Neural-network predictions (not simulated directly)

Task: estimate the ML-r²SCAN+U result for the (100) surface of AlF5Rb2 in C2/m, No. 12.
Answer: E_vac − E_VBM 6.63 eV